Estimated by a model fitted to DFT

Compound	Theory	Remark	Ideal work of separation [J/m²]
R-3m Sb2Te2Se(0001) on R-3 Y6WO12(10-11)	ML-predicted r²SCAN+rVV10	-	0.4
pyrite-type RuTe₂(111) with a hexagonal BeO(101̄0) overlayer	ML-predicted r²SCAN+rVV10	-	0.4
rhombohedral NaHF₂(011̄2) with a tetragonal Ti₅Se₄(110) overlayer	ML-predicted r²SCAN+rVV10	this method failed a lab check: work of separation	0.5
antiperovskite Sr₃BiN(110) with a cubic Nb₃Pt(110) overlayer	ML-predicted r²SCAN+rVV10	this method failed a lab check: work of separation	2.8
cubic GaAs(110) with a B2 HoRh(110) overlayer	ML-predicted r²SCAN+rVV10	this method failed a lab check: work of separation	2.1
Pm-3m TiIr3(110) on Pnma LaGaO3(001)	ML-predicted r²SCAN+rVV10	this method failed a lab check: work of separation	2.6
trigonal Ti₂O(011̄1) with a cubic ScSb(100) overlayer	ML-predicted r²SCAN+rVV10	-	1.9
rhombohedral MoS₂(0001) with a rhombohedral Ba₃As₂O₈(0001) overlayer	ML-predicted r²SCAN+rVV10	-	0.3
fcc Ag(100) with a cubic Ca(100) overlayer	ML-predicted r²SCAN+rVV10	-	1.7
Pm-3n W(111) on Fm-3m Rb2Te(111)	ML-predicted r²SCAN+rVV10	this method failed a lab check: work of separation	1
tetragonal Sr₂TiO₄(001) with a tetragonal CoSn₂(110) overlayer	ML-predicted r²SCAN+rVV10	this method failed a lab check: work of separation	0.8
tetragonal CdGeAs₂(100) with a cubic Ir(100) overlayer	ML-predicted r²SCAN+rVV10	this method failed a lab check: work of separation	3.5
I-43d Cu15Si4(100) on Cmcm InI(010)	ML-predicted r²SCAN+rVV10	this method failed a lab check: work of separation	1
Be(0001)/VN(110)	ML-predicted r²SCAN+rVV10	this method has passed no lab check, and failed one on pairs that react	3.1
orthorhombic TcP₃(100) with a bcc W(100) overlayer	ML-predicted r²SCAN+rVV10	this method failed a lab check: work of separation	4.3
orthorhombic LaAsTe(101) with a pyrite-type PdAs₂(100) overlayer	ML-predicted r²SCAN+rVV10	this method failed a lab check: work of separation	0.8
rhombohedral KErTe₂(101̄1) with a trigonal NiTe₂(0001) overlayer	ML-predicted r²SCAN+rVV10	this method failed a lab check: work of separation	0.3
cubic Mg₃NF₃(100) with a tetragonal Ba₂SnO₄(001) overlayer	ML-predicted r²SCAN+rVV10	-	2
pyroxene-type BiGaO₃(010) with a hexagonal Mg(0001) overlayer	ML-predicted r²SCAN+rVV10	this method failed a lab check: work of separation	0.5
hexagonal Mn₅Ge₃(101̄0) with a δ-Ni₂Si(001) overlayer	ML-predicted r²SCAN+rVV10	-	3.2
Tl(0001)/polar orthorhombic hafnia-structured ZrO₂(110)	ML-predicted r²SCAN+rVV10	this method failed a lab check: a work of adhesion's change between two substrates	0.6
tetragonal MnF₂(100) with a C15 NdPt₂(110) overlayer	ML-predicted r²SCAN+rVV10	this method failed a lab check: work of separation	1.7
P63/mmc Cd(10-11) on R-3m HgIn(11-20)	ML-predicted r²SCAN+rVV10	-	1.2
α-CdP₂(010) with a SiO₂(001) (P4₁2₁2) overlayer	ML-predicted r²SCAN+rVV10	-	1.8
tetragonal Pd₄S(100) with a B2 TiRe(110) overlayer	ML-predicted r²SCAN+rVV10	-	4.9
monoclinic Pb₂O₃(101̄) with an orthorhombic AlGaN₂(010) [wurtzite (10-10)] overlayer	ML-predicted r²SCAN+rVV10	-	1.4
C15 MgCu₂(100) with a trigonal Ti₂O(101̄0) overlayer	ML-predicted r²SCAN+rVV10	-	3.6
cubic ScPt₃(100) with a pyrite-type CuS₂(100) overlayer	ML-predicted r²SCAN+rVV10	-	2.4
P21/m HfTe3(001) on P63/m Nb3S4(11-20)	ML-predicted r²SCAN+rVV10	-	0.3
P63/mmc Mg(0001) on P63/mmc Ru(10-10)	ML-predicted r²SCAN+rVV10	-	3.4
P-62m Pd2Ge(11-21) on Pnnm OsSb2(010)	ML-predicted r²SCAN+rVV10	this method failed a lab check: work of separation	2
loellingite FeAs₂(001) with a bcc Ta(110) overlayer	ML-predicted r²SCAN+rVV10	this method failed a lab check: work of separation	3.9